A machine-learned model estimated all of the following values to approximate the stated functional; they are not calculations or measurements. Some random noise has been added.

Question: For one Ag atom in an interstitial position at an interface site in the V5Si3/SiGe(001) stack (remark: an idealized interface), what is the segregation energy (dopant energy at the best interface site minus that inside the semiconductor) in estimated r2SCAN? Answer: -2.36 eV.
Question: For the N_Si substitutional defect located at the Si(001)/Pt3In boundary (remark: an idealized interface), what is the interfacial dopant segregation energy in estimated r2SCAN? Answer: about -2.59 eV.
Entry for an interface between HfSn (relaxed from COD 2310242) and SiGe(110) containing one P atom in place of a host Si atom (remark: an idealized interface): estimated r2SCAN bulk-to-interface segregation energy = -1.4 eV.
This section concerns Pt2Si on SiGe(001) with a substitutional As atom at the interface (remark: an idealized interface), whose segregation energy (energy change on moving the dopant from inside the semiconductor to its most stable interface site) in estimated r2SCAN is -0.03 eV.
The value we adopt for the estimated r2SCAN interfacial segregation energy of interstitial H at the Hf5Ge3 (Mn5Si3 type)/Ge(111) interface (remark: an idealized interface) is -1.6 eV.
Within estimated r2SCAN, the dopant segregation energy for an interstitial Mn atom at the Hf5Ge3/SiGe(001) interface (remark: an idealized interface) comes to about -2.73 eV.
For reference, the estimated r2SCAN segregation energy per atom (most stable interface position minus a position inside the semiconductor) for the Li/Si(001) interface with substitutional C on the Si site (remark: an idealized interface) is about -0.58 eV.
What does estimated r2SCAN give for the interfacial segregation energy of an interface between PdGa5 (relaxed from COD 1522867) and Si(110) containing W at an interstitial site (remark: an idealized interface)? about -2.2 eV.
The estimated r2SCAN data give the interface segregation energy for the Mg_Si substitutional defect at the buried interface of CoSi2 (fluorite type)-covered Si(110) (remark: an idealized interface) as -1.9 eV.
Estimated r2SCAN predicts the segregation energy per dopant atom for one Mg atom in place of a host Si atom where Ni3Ge (Cu3Au type) meets Si(001) (remark: an idealized interface) to be -3.2 eV.
Going by estimated r2SCAN, the best-site segregation energy (interface minus semiconductor interior) for the C-on-Si substitution placed at the LaCu2 (relaxed from COD 1524225)-on-Si(001) interface (remark: an idealized interface) should be -0.68 eV.
When interstitial Li where Mo3Ge meets Si(110) (remark: an idealized interface) is treated with estimated r2SCAN, the interface segregation energy (lowest-energy interface site minus semiconductor bulk site) is -0.28 eV.
The estimated r2SCAN data give the segregation energy (minimum dopant energy over interface sites minus its energy within the semiconductor) for an interstitial Cr atom at the interface of Si(001) with an overlayer of amorphous In0.9P0.1O1.6 (remark: an idealized interface; a learned potential made the glass) as 0.0 eV.
What does estimated r2SCAN give for the solute segregation energy (energy with the dopant at its preferred interface site less that with it in the semiconductor) of the F interstitial at the amorphous Al0.5Ca0.5O0.91N0.23/Si3Ge(001) interface (remark: an idealized interface; a learned potential made the glass)? -3.16 eV.
For one B atom in place of a host Si atom at the interface that Si(110) forms with V3Pd (relaxed from COD 1523039) (remark: an idealized interface), the energy of segregation (dopant at the optimal interface site minus dopant in the semiconductor) expected from estimated r2SCAN is about -0.76 eV.
For one Se atom in place of a host Si atom at the interface that Si(001) forms with amorphous Zr0.7La0.3O1.85 (remark: an idealized interface; a learned potential made the glass), the estimated r2SCAN segregation energy per atom (most stable interface position minus a position inside the semiconductor) is -0.94 eV.
